Estimated by a model fitted to DFT

| Crystal | Space group | System | Functional | Remark | Result |
|---|---|---|---|---|---|
| beta-Ga2O3 | C2/m | one Sn atom in place of a host Ga atom with a single P atom replacing O as its nearest neighbour | ML-HSE06 | - | binding energy of the pair in charge state +6 -1.65 eV |
| hexagonal GeO2 | - | one Al atom in place of a host Ge atom in the first coordination shell of Zr occupying one Ge site | estimated HSE06 | - | complex binding energy, Al_Ge(0) + Zr_Ge(0) → Al_Ge–Zr_Ge(0) 0.24 eV |
| Si | Fd-3m | interstitial Zn atom [+1], diamond-cubic | surrogate r2SCAN | - | activation energy for migration 0.44 eV |
| bixbyite In2O3 | - | nearest-neighbor pair of a Si atom occupying an In site and an As atom occupying an O site | ML-HSE06 | - | binding energy (positive if they attract) (As_O(-1) + Si_In(+1) → As_O–Si_In(0)) 1.34 eV |
| zircon, ZrSiO4 | - | Ag on the Si sublattice directly beside B occupying one Si site | ML-predicted HSE06 | - | pair binding energy at total charge -2 0.53 eV |
| GaN | - | 0 state of Fe(i), wurtzite | surrogate r2SCAN | - | activation energy for migration 0.91 eV |
| ZrO2 | - | As(Zr) diffusing via V(Zr), q = -3, monoclinic | ML-estimated r2SCAN | - | kinetic barrier to long-range diffusion 3.9 eV |
| CuAu-type InGaAs2 | - | complex of a Na_In substitution and substitutional yttrium on the gallium sublattice, an ordered alloy | surrogate HSE06 | shallow levels aren't counted | CBM-referenced depth of ε(0/-1) 0.51 eV |
| SiGe | - | +3 state of interstitially diffusing Al, ordered zinc-blende | surrogate r2SCAN | - | energy barrier for diffusion (excluding formation) 0.88 eV |
| ZnO | P63mc | +1 state of the interstitial Ni atom, wurtzite | ML-r2SCAN | - | long-range migration barrier 0.48 eV |
| wurtzite BeO | P63mc | extra Cl atom between lattice sites paired with a single Be atom replacing O at nearest-neighbour distance | ML-HSE06 | shallow levels aren't counted | energy of the +1/0 transition above the valence band top 4.54 eV |
| α-Al2O3 | - | complex of an As atom occupying an O site and a Li atom occupying an Al site | ML-HSE06 | shallow levels aren't counted | position of the +1/0 level above the VBM 2.6 eV |
| C | Fd-3m | vanadium (V, which isn't a vacancy) on C's site next to interstitial Fe | ML-predicted hybrid DFT (HSE06) | - | binding energy ((vanadium_C–Fe_i)′ from vanadium_C′ + Fe_i×, > 0 is attractive) 2.01 eV |
| LiTaO3 | - | 0 state of interstitially diffusing S, rhombohedral | ML-predicted HSE06 | - | migration barrier 0.78 eV |
| SiC | P63mc | substitutional Li on the C sublattice diffusing with a C vacancy carrying total charge -2, 4H | ML-predicted HSE06 | - | hopping barrier for long-range diffusion 3.98 eV |
| Si2N2O | Cmc21 | Sn migration by the interstitial mechanism, orthorhombic, charge 0 | estimated HSE06 | - | long-range migration barrier 0.86 eV |